Estimates for ideal, clean interfaces

{"compound": "P21212 Pd7Se4(010) on Pmmn Cu3Sn(001)", "method": "ML-r²SCAN+rVV10", "work of separation (WoS) [J/m2]": 2.06}
{"compound": "fcc Au(111) on a TiSi2(001) (Cmcm) substrate", "method": "ML-r²SCAN+rVV10", "work of separation (WoS) [J/m2]": 2.36}
{"compound": "marcasite-type CuSe2(010) on a rhombohedral KBrO3(11-20) substrate", "method": "ML-r²SCAN+rVV10", "remark": "this method failed a lab check: work of separation", "work of separation (WoS) [J/m2]": 0.26}
{"compound": "Al(111) bonded to bixbyite-type Sc2O3(110)", "method": "ML-r²SCAN+rVV10", "remark": "this method failed a lab check: a work of adhesion's change between two substrates", "interfacial cleavage energy [J/m2]": 1.18}
{"compound": "cubic LaCd(111) on a hexagonal MnAs(10-10) substrate", "method": "ML-r²SCAN+rVV10", "work of separation (WoS) [J/m2]": 1.99}
{"compound": "tetragonal TaAs(103) on an AlB2-type YSi2(11-20) substrate", "method": "ML-r²SCAN+rVV10", "work of separation (WoS) [J/m2]": 1.61}
{"compound": "Im-3m Ta(110) on Cmcm DyCl3(001)", "method": "ML-r²SCAN+rVV10", "remark": "this method failed a lab check: work of separation", "work of separation (WoS) [J/m2]": 1.18}
{"compound": "I41/amd Sn(101) on P2/c ScNbO4(110)", "method": "ML-r²SCAN+rVV10", "remark": "this method failed a lab check: work of separation", "work of separation (WoS) [J/m2]": 0.44}
{"compound": "tetragonal ZnSiAs2(100) on a cubic Ge(100) substrate", "method": "ML-r²SCAN+rVV10", "work of separation (WoS) [J/m2]": 1.34}
{"compound": "R-3m B6O(0001) on P42/mnm ZnF2(101)", "method": "ML-r²SCAN+rVV10", "work of separation (WoS) [J/m2]": 2.41}
{"compound": "P6/mmm ScB2(10-11) on Cmcm Nb2B3(010)", "method": "ML-r²SCAN+rVV10", "work of separation (WoS) [J/m2]": 3.42}
{"compound": "Pm-3m VTc(111) on Fm-3m HfB12(100)", "method": "ML-r²SCAN+rVV10", "work of separation (WoS) [J/m2]": 5.21}
{"compound": "Fm-3m Yb(111) on C2/c LuNbO4(22-1)", "method": "ML-r²SCAN+rVV10", "remark": "this method failed a lab check: work of separation", "work of separation (WoS) [J/m2]": 1.71}
{"compound": "orthorhombic BaAg2(011) on a tetragonal CsAgO(101) substrate", "method": "ML-r²SCAN+rVV10", "remark": "this method failed a lab check: work of separation", "work of separation (WoS) [J/m2]": 0.73}
{"compound": "Sr(111) bonded to β-YF3-type YF3(111)", "method": "ML-r²SCAN+rVV10", "remark": "this method failed a lab check: a work of adhesion's change between two substrates", "interfacial cleavage energy [J/m2]": 0.8}
{"compound": "orthorhombic Mo2C(101) on a fcc Co(110) substrate", "method": "ML-r²SCAN+rVV10", "work of separation (WoS) [J/m2]": 4.71}
{"compound": "Co(0001) bonded to rock salt-type ZrN(110)", "method": "ML-r²SCAN+rVV10", "remark": "this method has passed no lab check, and failed one on pairs that react", "interfacial cleavage energy [J/m2]": 3.39}
{"compound": "TiSi2(010) (Cmcm) on a rock-salt LiF(100) substrate", "method": "ML-r²SCAN+rVV10", "remark": "this method failed a lab check: work of separation", "work of separation (WoS) [J/m2]": 0.65}
{"compound": "Os(0001) bonded to CrB-type NbB(111)", "method": "ML-r²SCAN+rVV10", "remark": "this method has passed no lab check, and failed one on pairs that react", "interfacial cleavage energy [J/m2]": 5.34}
{"compound": "hexagonal CuS(0001) on a tetragonal CuAlSe2(101) substrate", "method": "ML-r²SCAN+rVV10", "remark": "this method failed a lab check: work of separation", "work of separation (WoS) [J/m2]": 0.71}
{"compound": "tetragonal TaAs(001) on an orthorhombic SrNb6O16(010) substrate", "method": "ML-r²SCAN+rVV10", "remark": "this method failed a lab check: work of separation", "work of separation (WoS) [J/m2]": 2.9}
{"compound": "hexagonal MoS2(0001) on a perovskite NdRhO3(011) substrate", "method": "ML-r²SCAN+rVV10", "work of separation (WoS) [J/m2]": 0.72}
{"compound": "B2 TiRe(110) on a tetragonal Nb3B2(100) substrate", "method": "ML-r²SCAN+rVV10", "work of separation (WoS) [J/m2]": 5.18}
{"compound": "Ir(001) bonded to rutile-type MgF2(100)", "method": "ML-r²SCAN+rVV10", "remark": "this method failed a lab check: a work of adhesion's change between two substrates", "interfacial cleavage energy [J/m2]": 0.53}
{"compound": "rhombohedral PdCoO2(01-12) on a tetragonal Zr3Te(101) substrate", "method": "ML-r²SCAN+rVV10", "work of separation (WoS) [J/m2]": 3.65}
{"compound": "rhombohedral Pt2Te3(0001) on an orthorhombic Ba3P4(010) substrate", "method": "ML-r²SCAN+rVV10", "remark": "this method failed a lab check: work of separation", "work of separation (WoS) [J/m2]": 0.5}
{"compound": "L12 HfIr3(110) on a tetragonal MoO2(101) substrate", "method": "ML-r²SCAN+rVV10", "work of separation (WoS) [J/m2]": 3.23}
{"compound": "Cmcm ScGe(111) on Fdd2 Ag2O3(110)", "method": "ML-r²SCAN+rVV10", "remark": "this method failed a lab check: work of separation", "work of separation (WoS) [J/m2]": 6.19}
{"compound": "cubic YB12(110) on an orthorhombic HfSi2(010) substrate", "method": "ML-r²SCAN+rVV10", "work of separation (WoS) [J/m2]": 3.52}
{"compound": "P6/mmm YCu5(11-21) on I4/m Nb4N5(100)", "method": "ML-r²SCAN+rVV10", "work of separation (WoS) [J/m2]": 2.31}
{"compound": "delafossite PtCoO2(11-20) on a trigonal SrMg2Bi2(10-11) substrate", "method": "ML-r²SCAN+rVV10", "remark": "this method failed a lab check: work of separation", "work of separation (WoS) [J/m2]": 1.8}
{"compound": "C49 ZrSi2(021) on an orthorhombic IrSi(011) substrate", "method": "ML-r²SCAN+rVV10", "work of separation (WoS) [J/m2]": 2.63}